At the ML-r²SCAN+rVV10 level, amorphous As43Zn31W26 oxide (remark: a learned potential made the glass) shows a Young's modulus of 46.0 GPa.
According to ML-r²SCAN, the (101) surface of NTc4 in P21/m has a surface energy of 2.50 J/m2.
At the ML-r²SCAN+rVV10 with HSE06 band edges level, P63/mmc Zr(10-10) on I-42m Zr3SnO8(001) (remark: this method failed a lab check) shows an electron barrier of 1.05 eV.
At the ML-r²SCAN+rVV10 level, cubic In<sub>4</sub>AsTe<sub>4</sub> in I-43m shows a formation energy of -0.31 eV/atom.
At the ML-r²SCAN level, an isolated Si impurity in fcc Pd shows a heat of solution from its element of -1.83 eV.
According to ML-r²SCAN with HSE06 band edges, a Ti<sub>3</sub>Cu<sub>4</sub> contact on CdZnTe<sub>2</sub>(001) (remark: this method failed a lab check) has an electron barrier of 0.58 eV.
According to ML-r²SCAN, an isolated Sb impurity in cubic Au in Fm-3m has a heat of solution from its element of 0.60 eV.
At the ML-r²SCAN level, a dilute Sb solute in Y in Im-3m shows a heat of solution from its element of -2.26 eV.
According to an ML model of the study of a defect (r²SCAN, against HSE06's band edges), the point defect Be<sub>i</sub> in trigonal GeSiS<sub>4</sub> in P3<sub>1</sub>21 (remark: further charges may be stable) has a defect's formation energy in mid-gap, under the growth that favours it of 1.78 eV.
At the ML-r²SCAN+rVV10 level, amorphous 54.7HfO<sub>2</sub>–29.1TiO<sub>2</sub>–10.5La<sub>2</sub>O<sub>3</sub>–5.8Al<sub>2</sub>O<sub>3</sub> (mol%) (remark: a learned potential made the glass) shows a Young's modulus of 124 GPa.
At the ML-r²SCAN level, the (10-12) surface of TiNbSn in P63/mmc shows a surface energy of 1.65 J/m2.
At the ML-r²SCAN with HSE06's shift level, amorphous Bi66W34 oxide (remark: a learned potential made the glass; this method failed a lab check) shows an estimated Tauc gap of 3.59 eV.